Estimates for ideal, clean interfaces

crystal  functional  remark  work of separation [J/m²]
Im-3m W(100) on Fm-3m LaS(100)  ML-estimated r2SCAN+rVV10  -  2.07
Fm-3m SrS(100)/P4_2/mcm AgTaF6(001) interface  ML-estimated r2SCAN+rVV10  -  0.91
Im-3m W(110)/Pnma LaRhO3(001) interface  ML-estimated r2SCAN+rVV10  this method failed a lab check: work of separation  4.3
P6_322 Ni3N(11-21)/P4_2/mnm RuO2(100) interface  ML-estimated r2SCAN+rVV10  -  2.17
Fm-3m ThN(100)/R-3m KPrO2(10-14) interface  ML-estimated r2SCAN+rVV10  this method failed a lab check: work of separation  1.43
F-43m BN(100)/Fm-3m BaTe(100) interface  ML-estimated r2SCAN+rVV10  -  0.84
P6_322 Ni3N(0001)/P6_3/mmc Ta2AlC(0001) interface  ML-estimated r2SCAN+rVV10  -  5.77
P6_3/mmc Re(0001)/Fd-3m Ge(111) interface  ML-estimated r2SCAN+rVV10  this method failed a lab check: work of separation  2.89
Fm-3m ThN(100) on Fm-3m VH2(111)  ML-estimated r2SCAN+rVV10  -  1.98
Pm-3n Mo3Ge(111)/Fm-3m Cu(111) interface  ML-estimated r2SCAN+rVV10  -  3.49
Ta(110) bonded to W2C(111)  ML-estimated r2SCAN+rVV10  this method has passed no lab check, and failed one on pairs that react  4.57
Pm-3m TbHg(111)/P4/mmm TaRu(110) interface  ML-estimated r2SCAN+rVV10  -  3.17